These calculated values have been blurred a little, so none is exact

At the approximate r²SCAN level, Y migration by the vacancy mechanism in ZrO2 [P42/nmc] (tetragonal, on Zr's site, paired with a vacancy of Zr, charge -5) (remark: r2SCAN's barrier changed by -0.88 eV from the smaller supercell to the larger, so it may not be converged in the cell's size; The guest and the vacancy have formal charges of one sign, so they may repel, and be kept together only by the definition; With this defect the whole of the smaller supercell can distort from the tetragonal structure, and fall in r2SCAN by 0.9 eV; The lowest form's or the saddle's largest moves, in the smaller cell and then in HSE06, add up to over 0.8 Å, so HSE06's value is less sure) shows an E$_{m}$ in the (0 0 1) plane of 3 eV. At the approximate HSE06 level, the Ga$_{\mathrm{Hf}}$–W$_{\mathrm{Hf}}$ pair in monoclinic ordered Hf$_{0.5}$Zr$_{0.5}$O$_{2}$ [Pc] (long-range-ordered alloy) (remark: a level of Ga_Hf–W_Hf may be missing) shows a pairing energy for (Ga$_{\mathrm{Hf}}$–W$_{\mathrm{Hf}}$)′ formed from Ga$_{\mathrm{Hf}}$′ + W$_{\mathrm{Hf}}^{×}$ (energy cost of separating the pair) of 0.36 eV. According to approximate r²SCAN, B migration by the vacancy mechanism in SiC [P63mc] (4H, on Si's site, paired with a vacancy of Si, charge 0, unpaired electrons: 1) has an E$_{m}$ in the (0 0 1) plane of 6.27 eV. According to approximate HSE06, Sr on La's site next to a vacancy of La in rhombohedral LaAlO3 [R-3c] (remark: Sr_La–v_La(-2) has rearranged away from the named sites; the host may rearrange around Sr_La–v_La(-2)) has a pairing energy for (Sr$_{\mathrm{La}}$–V$_{\mathrm{La}}$)′′ formed from Sr$_{\mathrm{La}}$′ + V$_{\mathrm{La}}$′ (energy cost of separating the pair) of 0.27 eV. At the approximate HSE06 level, the Cl$_{\mathrm{S}}$–V$_{\mathrm{S}}$ pair in 2H-WS$_{2}$ shows a pairing energy for (Cl$_{\mathrm{S}}$–V$_{\mathrm{S}}$)′ formed from Cl$_{\mathrm{S}}^{×}$ + V$_{\mathrm{S}}$′ (energy cost of separating the pair) of 0.53 eV. At the approximate HSE06 level, F on O's site next to Zr on Hf's site in monoclinic HfO2 [P21/c] shows a pairing energy for neutral defects (energy cost of separating the pair) of 0.37 eV. According to approximate HSE06, O on As's site next to a vacancy of As in zinc-blende GaAs [F-43m] (remark: O_As–v_As(-2) can rearrange into a lower defect; the host may rearrange around O_As–v_As(-2); O_As–v_As can rearrange into a lower defect; the host may rearrange around O_As(-1); v_As can rearrange into a lower defect) has a pairing energy for (O$_{\mathrm{As}}$–V$_{\mathrm{As}}$)′′ formed from O$_{\mathrm{As}}$′ + V$_{\mathrm{As}}$′ (energy cost of separating the pair) of 0.86 eV. According to approximate HSE06, the N$_{\mathrm{O}}$–V$_{\mathrm{Al}}$ pair in sapphire (Al$_{2}$O$_{3}$) (remark: N_O–v_Al(+2) can rearrange into a lower defect; N_O–v_Al(+1) can rearrange into a lower defect; N_O–v_Al can rearrange into a lower defect) has an ε(2+/1+) − E$_{v}$ of 1.74 eV. According to approximate HSE06, the V$_{\mathrm{Zn}}$–V$_{\mathrm{Zn}}$ pair in sphalerite (ZnS) (remark: v_Zn–v_Zn(0) can rearrange into a lower defect; v_Zn–v_Zn can rearrange into a lower defect) has an ε(0/2-) − E$_{v}$ of 0.75 eV. At the approximate HSE06 level, Ti on Ga's site next to Zn on Ga's site in beta-Ga2O3 [C2/m] shows an ε(1+/0) − E$_{v}$ of 0.78 eV. According to approximate HSE06, the Ca$_{\mathrm{Al}}$–Ca$_{\mathrm{Al}}$ pair in AlN has a pairing energy for p-type limit, E$_{F}$ = E$_{v}$ (energy cost of separating the pair) of 0.28 eV. At the approximate HSE06 level, the Cd$_{\mathrm{Ga}}$–Fe$_{\mathrm{Ga}}$ pair in GaN shows an ε(0/1-) − E$_{v}$ of 0.73 eV. According to approximate HSE06, Te$_{\mathrm{P}}$ in GaP (remark: the host may rearrange around Te_P(-1); at or just beyond a band edge in HSE06) has an E$_{c}$ − ε(1+/1-) of -0.1 eV. According to approximate HSE06, C on P's site next to Si on In's site in zinc-blende InP [F-43m] has a pairing energy for neutral defects (energy cost of separating the pair) of 2.4 eV. According to approximate HSE06, the Al$_{\mathrm{Si}}$–Cr$_{\mathrm{i}}$ pair in Si has a pairing energy for (Al$_{\mathrm{Si}}$–Cr$_{\mathrm{i}}$)$^{•}$ formed from Al$_{\mathrm{Si}}$′ + Cr$_{\mathrm{i}}^{•}$ + h⁺ (energy cost of separating the pair) of 0.58 eV. According to approximate r²SCAN, interstitial Hf (Hf$_{\mathrm{i}}$) diffusion in bixbyite In$_{2}$O$_{3}$ (charge state +4) (remark: In r2SCAN a form with the displaced host atom further from the guest, or the host further rearranged, lies up to 0.9 eV below the lowest compact form) has a three-dimensional migration energy of 1.63 eV. According to approximate HSE06, the Si$_{\mathrm{Ge}}$–H$_{\mathrm{i}}$ pair in argutite (GeO$_{2}$) has a pairing energy for n-type limit, E$_{F}$ = E$_{c}$ (energy cost of separating the pair) of 0.1 eV. At the approximate HSE06 level, the C$_{\mathrm{O}}$–F$_{\mathrm{i}}$ pair in alpha-quartz SiO$_{2}$ [P3$_{2}$21] (remark: C_O–F_i(+3) can rearrange into a lower defect; C_O–F_i(+3) may not be converged; C_O–F_i can rearrange into a lower defect; the host may rearrange around C_O–F_i(+3); F_i(+1) can rearrange into a lower defect; F_i can rearrange into a lower defect) shows a pairing energy for (C$_{\mathrm{O}}$–F$_{\mathrm{i}}$)$^{•••}$ formed from C$_{\mathrm{O}}^{••}$ + F$_{\mathrm{i}}^{•}$ (energy cost of separating the pair) of 4.13 eV. At the approximate HSE06 level, interstitial He (He$_{\mathrm{i}}$) diffusion in zinc-blende BN (charge state 0) shows a three-dimensional migration energy of 2.35 eV. At the approximate HSE06 level, the V$_{\mathrm{Ge}}$–F$_{\mathrm{i}}$ pair in Ge shows a pairing energy for (V$_{\mathrm{Ge}}$–F$_{\mathrm{i}}$)$^{×}$ formed from V$_{\mathrm{Ge}}$′ + F$_{\mathrm{i}}^{•}$ (energy cost of separating the pair) of 1.43 eV. According to approximate HSE06, the F$_{\mathrm{O}}$–P$_{\mathrm{Si}}$ pair in zircon (ZrSiO$_{4}$) has a pairing energy for (F$_{\mathrm{O}}$–P$_{\mathrm{Si}}$)$^{••}$ formed from F$_{\mathrm{O}}^{•}$ + P$_{\mathrm{Si}}^{•}$ (energy cost of separating the pair) of -1.45 eV. At the approximate HSE06 level, the C$_{\mathrm{N}}$–V$_{\mathrm{N}}$ pair in beta-Si$_{3}$N$_{4}$ shows a pairing energy for (C$_{\mathrm{N}}$–V$_{\mathrm{N}}$)$^{×}$ formed from C$_{\mathrm{N}}$′ + V$_{\mathrm{N}}^{•}$ (energy cost of separating the pair) of 1.47 eV. According to approximate HSE06, the V$_{\mathrm{Se}}$–V$_{\mathrm{Se}}$ pair in ZnSe has a pairing energy for (V$_{\mathrm{Se}}$–V$_{\mathrm{Se}}$)$^{••}$ formed from V$_{\mathrm{Se}}^{×}$ + V$_{\mathrm{Se}}^{••}$ (energy cost of separating the pair) of -0.06 eV. At the approximate HSE06 level, F on S's site next to O on S's site in 2H-MoS2 [P63/mmc] shows a pairing energy for (F$_{\mathrm{S}}$–O$_{\mathrm{S}}$)$^{×}$ formed from F$_{\mathrm{S}}^{×}$ + O$_{\mathrm{S}}^{×}$ (energy cost of separating the pair) of 0.21 eV.